Estimates from a network trained on simulations for materials that may not exist.

With ML-r2SCAN+rVV10, we obtain for C<sub>6</sub>H<sub>7</sub>BrO<sub>3</sub> [P2<sub>1</sub>2<sub>1</sub>2<sub>1</sub>] an effective mass of holes of 8 mₑ.
Calculations on PdCu<sub>3</sub> on a GaP(001) substrate with ML-r2SCAN with HSE06 band edges (remark: this method failed a lab check) yield an n-type barrier height of 1.3 eV.
With ML-r2SCAN+rVV10 with HSE06 band edges, we obtain for monoclinic As<sub>2</sub>Se<sub>3</sub>(010) contacted by tetragonal NbAs(001) (remark: this method failed a lab check) an n-type barrier height of 1.3 eV.
Calculations on Sn<sub>4</sub>Cu<sub>4</sub>Y<sub>3</sub> [Cmmm] with ML-DFT-r2SCAN yield an intrinsic resistivity at 300 K of 21 μΩ cm.
Calculations on UNiLaO<sub>6</sub> [C2] with ML-r2SCAN+U (remark: without LO-TO splitting) yield a maximum zone-center phonon frequency (no LO-TO splitting) of 717 cm-1.
With ML-r2SCAN+rVV10, we obtain for bilayer GeS (remark: this method failed a lab check) an interfacial work of separation of 0.46 J m-2.
With ML-DFT-HSE06, we obtain for GaBaF<sub>5</sub> [P2<sub>1</sub>] a predicted band gap of 8.4 eV.
Calculations on PdZn(0001) [R-3m] with ML-DFT-r2SCAN yield a r²SCAN ΔE<sub>ads</sub>(N) of 1.6 eV.
With ML-r2SCAN+rVV10 with HSE06 band edges, we obtain for orthorhombic GeSe(100) contacted by orthorhombic AuSn<sub>4</sub>(110), fit 3 (remark: this method failed a lab check) an n-type barrier height of 0.7 eV.
Calculations on the Au(111)–CeO<sub>2</sub>(110) (fluorite type) interface with ML-r2SCAN+rVV10 with HSE06 band edges yield an n-type barrier height of 1.5 eV.
With ML-r2SCAN with HSE06's shift, we obtain for amorphous silicon calcium oxynitride (Ca/(Si+Ca) = 0.32, N/(N+O) = 0.34) (remark: a learned potential made the glass; this method failed a lab check) a predicted Tauc gap of 5.3 eV.
With ML-DFT-r2SCAN, we obtain for Al<sub>3</sub>PdSc [Pnma] a shear modulus of elasticity of 54 GPa.
Calculations on amorphous Sn<sub>0.22</sub>Ge<sub>0.1</sub>Te<sub>0.56</sub>S<sub>0.12</sub> with ML-r2SCAN+rVV10 (remark: a learned potential made the glass) yield a mass density of 5.5 g/cc.
With ML-HSE06 with spin–orbit coupling, we obtain for the In<sub>x</sub>Al<sub>1−x</sub>N (x = 0.25)/Al<sub>x</sub>Ga<sub>1−x</sub>N (x = 0.75) interface (substrate: GaN(0001)) (remark: this method failed a lab check) a VBO (In<sub>0.25</sub>Al<sub>0.75</sub>N − Al<sub>0.75</sub>Ga<sub>0.25</sub>N) of 0.2 eV.
Calculations on cubic GaN(110) with a B2 PrMg(110) overlayer with ML-r2SCAN+rVV10 (remark: this method failed a lab check) yield a separation work of 2.4 J m-2.
Calculations on the Ga(010)/1L-ZrS<sub>3</sub> contact with ML-r2SCAN+rVV10 yield a rigid work of separation of 0.9 J m-2.
Calculations on monoclinic ZrSe<sub>3</sub>(001) contacted by hexagonal Tb(10-10) with ML-r2SCAN+rVV10 with HSE06 band edges (remark: this method failed a lab check; 4f levels left out) yield an n-type barrier height of -0.1 eV.
With ML-r2SCAN+rVV10 with HSE06 band edges, we obtain for the Br<sub>Se</sub> defect in Ge<sub>4</sub>Se<sub>9</sub> [Pca2<sub>1</sub>] (remark: further charges may be stable) an E(+/0) - E<sub>VBM</sub> of 1.2 eV.
With ML-DFT-HSE06, we obtain for Zn<sub>3</sub>Tl<sub>3</sub>Li<sub>2</sub>NaTe<sub>6</sub> [C2/m] a predicted band gap of 1.5 eV.
Calculations on FeLaBa<sub>2</sub>S<sub>5</sub> [Pnma] with ML-r2SCAN+rVV10 yield an electron effective mass of 11 mₑ.
With ML-DFT-r2SCAN, we obtain for amorphous Si<sub>0.78</sub>Ti<sub>0.22</sub>O<sub>2</sub> (remark: a learned potential made the glass) a formation energy per atom of -2.9 eV/atom.
With ML-r2SCAN, quasi-harmonic to first order, we obtain for Co<sub>2</sub>Mn<sub>2</sub>YLa<sub>2</sub>GeC<sub>5</sub> [C2/m] a mean linear thermal expansion coefficient at 300 K from r2SCAN of 8 ×10⁻⁶ K⁻¹.
With ML-r2SCAN on a learned potential's paths, we obtain for magnesium vacancy hopping in Rh<sub>2</sub>NiMgB [P4/mmm] (path: the easiest) an E<sub>m</sub> of 1.9 eV.
Calculations on the Cu<sub>3</sub>Au(111)–Ta<sub>2</sub>O<sub>5</sub>(100) (B-type pentoxide type) interface with ML-r2SCAN+rVV10 with HSE06 band edges yield an n-type barrier height of 0.6 eV.